Please note that all values here are machine-learned estimates of the indicated method's results, not actual calculations or measurements. Some random noise has been added.

Density functional theory with ML-HSE06 puts the binding energy (positive if they attract) (between neutral defects) for a complex of H substituting for O and Se substituting for O (HO–SeO) in antiferrodistortive SrTiO$_3$ at about 0.32 eV.
If you need the E_bind for neutral pair from neutral constituents (energy released on pairing) for the F-Ti pair (F(i)–Ti(i)) in diamond cubic silicon, ML-HSE06 gives about 1.5 eV.
In the ML-HSE06 description of a Si-for-O substitution next to a Cl interstitial defect in cubic Sc₂O₃ (Ia3̄, cubic), the pairing energy (neutral pair from neutral constituents, energy released on pairing) is about 3.0 eV.
Note that the ML-HSE06 binding energy of the complex for neutral pair from neutral constituents (energy released on pairing) for a defect pair of a Bi-on-As substitution and a Cr-on-Ga substitution (BiAs–CrGa) in cubic gallium(III) arsenide is 0.3 eV.
Based on ML-HSE06, the complex binding energy (positive if bound) for neutral pair from neutral constituents for the Sn_Sr–Fᵢ pair in tetragonal TiSrO₃ is estimated at 3.4 eV.
Within the ML-r²SCAN approximation, the relaxed film-substrate work of separation for the W(110)-on-C-ended W₂C(110) (ζ-Fe2N structure) interface carrying a sheet density of 1.1e15 aluminum atoms per cm² (remark: not checked against measurements) takes the value 2.5 J m-2.
The ML-r²SCAN data give the work of separation (relaxed separated slabs minus the joined interface, per unit area, with the impurity on its preferred side) for Zn(0001) on LiGaO₂(100) (β-NaFeO2 structure) with hydrogen at a coverage of 2/3 ML where the two meet (remark: not checked against measurements) as 0.03 J m-2.
In the case of TiAl(101) in contact with NiSi₂(111) (fluorite structure) across an interface containing boron at a coverage of 2/3 ML (remark: this method has passed no lab check, and failed one on pairs that react), the work of separation from ML-r2SCAN+rVV10 is 2.6 J m-2.
When an interstitial nickel atom at the interface between ZrW₂ and Si(110) (remark: an idealized interface) is treated with ML-r²SCAN, the best-site segregation energy (interface minus semiconductor interior) is about -1.78 eV.
For LaC₂ on Si(001) with an extra vanadium atom between lattice sites at the interface (remark: an idealized interface), the segregation energy (negative when the best interface site is more stable than a site inside the semiconductor) at the ML-r²SCAN level of theory is about -1.7 eV.
Density functional theory with ML-r2SCAN+rVV10 puts the relaxed work of separation (cost per unit area of detaching the film, with the impurity on the more favourable face) for the Tl(0001)/LiTaO₃(10-10) (lithium niobate structure) junction incorporating chlorine at a coverage of 1.89 ML (remark: this method failed a lab check: a work of adhesion's change between two substrates) at 0.49 J m-2.
For the relaxed adhesion energy (work per area to split the interface, minimized over which surface keeps the impurity) for an overlayer of Al₃Sc(111) on B-ended HfB₂(0001) (aluminium diboride structure) with a sheet density of 2.7e14 nitrogen atoms per cm² at the buried interface (remark: this method has passed no lab check, and failed one on pairs that react), the ML-r2SCAN+rVV10 value is 3.2 J m-2.
Turning to interstitial Ag next to interstitial Na in diamond cubic Si (Fd-3m), the ML-HSE06 binding energy of the complex (isolated defects minus complex) for neutral defects amounts to 0.5 eV.
Our ML-HSE06 estimate of the pairing energy (isolated neutral defects minus neutral pair, positive if bound) for antimony substituting for Mo and gold on the Mo sublattice in adjacent positions in the 1L-MoSe₂ lattice is about 1.0 eV.
We report the ML-HSE06 binding energy (positive if they attract) (between neutral defects) for the (Au_Si–Sr_Si) defect complex in zinc-blende SiGe (modeled as an ordered alloy) as 1.04 eV.
